Co3Al3Si4 (R3), (0001) surface by ML-DFT-r2SCAN => work function 4.48 eV
Sc2Y3(010) surface (Pnnm, no. 58) by ML-DFT-r2SCAN => work function 3.07 eV
Ru (10-11)/GeS monolayer junction by ML-r2SCAN+rVV10 with HSE06 band edges (remark: this method failed a lab check) => electron barrier 0.79 eV
non-crystalline Si0.76Al0.19Ti0.05O1.582N0.216 by ML-DFT-r2SCAN (remark: a learned potential made the glass) => predicted gap with tail states 2.72 eV
Li4NbO6Sn (C2, no. 5) by ML-r2SCAN+U => hole mass 5.3 m_e
Co15LuS32Zn8 (R3m, no. 160) by ML-DFT-r2SCAN => electron effective mass 0.85 m_e
In0.1875Al0.625Ga0.1875As0.5P0.5/In0.125Al0.25Ga0.625As on GaSb(001) by ML-HSE06 + SOC (remark: this method failed a lab check) => hole barrier from the first layer into the second -0.30 eV
orthorhombic CsPbBr3 (010)/hexagonal YCuO2 (11-22) stack, lattice match 3 by ML-r2SCAN+rVV10 (remark: this method failed a lab check) => work of separation 1.01 J/m²
Zr12Sn3TcO32 (Fmm2) by ML-DFT-r2SCAN => bulk modulus 192 GPa
zirconium trialuminide (ZrAl3) (Pmmn, no. 59), (011) surface by ML-DFT-PBEsol => work function 4.35 eV
hexagonal LaSeF (0001)/GeBi2Te4 (0001) [R-3m] junction by ML-r2SCAN+rVV10 with HSE06 band edges => valence offset (film less substrate) 0.22 eV
AuPb (P63/mmc), neutral Au vacancy, Au-rich by ML-DFT-r2SCAN => formation energy 0.49 eV
O9P2Sb2Tl2 (C2/c, no. 15), carbon-on-oxygen substitution by ML-DFT-HSE06 (remark: further charges may be stable) => transition level above valence band (+1/0) 1.52 eV
Ga4MnSiTi (P4/mmm, no. 123) by ML-DFT-r2SCAN => predicted band gap 0.00 eV
TlPbO2Br (P21/m) by ML-r2SCAN+rVV10 => formation energy -1.04 eV/atom
CuGeInSc (F-43m, no. 216) by ML-DFT-r2SCAN => predicted band gap 0.00 eV